Estimates, from a fitted model

For each compound: ML-estimated band gap [eV]; ML-estimated Young modulus [GPa]; ML-estimated thermal conductivity [W/(m K)]; ML-estimated dielectric constant
Mn0.38In2.62O4 | 2.61 151 6.6 11.7
Tl3Co(CN)6 [P-31m, #162] | 4.03 25.5 1.56 9.9
RbLa(SeO3)2 | 4.93 47.3 1.36 9.3
Na3Ta2Te11As | 0.80 26.1 0.62 17.8
KSrAsSe4 | 1.97 25.7 0.94 10.2
Nd2Ge2O7 | 4.87 148 2.21 13.3
Tl0.8In0.7Sn0.3Se2 | 1.68 32.9 0.431 23.0
KCa2BO3Cl2 [R32, #155] | 6.93 43.4 2.31 5.8
EuSm2O4 | 2.42 145 2.36 20.3
GaN0.9Sb0.1 | 1.86 228 23.6 11.4
Cl2Sb2O4Se | 2.92 39.6 1.68 11.1
Hf2BaH2N3Cl3 | 3.75 65 1.90 11.8
YVS2O8 | 2.78 85 2.49 9.2
Cd3AsN [Pm-3m, #221] | 0.18 90 2.79 30.3
Fe2W3O8 | 1.10 164 5.3 14.6
CsPtBr0.94F2.06 | 2.25 22.1 0.97 5.7
Na3VCO8 | 3.01 41.7 1.63 6.7
COBr2 | 4.55 10.8 1.69 3.66
Pb0.4Ba0.6O | 2.83 69 1.10 32.6
Si0.85Ga0.15 | 0.75 131 13.0 13.8
N2Mn4SO10 | 3.50 63 1.87 9.5
Cs4HgI6 | 3.32 12.2 0.355 6.4
NiH24C2Se2N6O14 | 3.67 26.6 0.99 5.0
CsHg4As3 | 0.59 28.3 0.74 18.9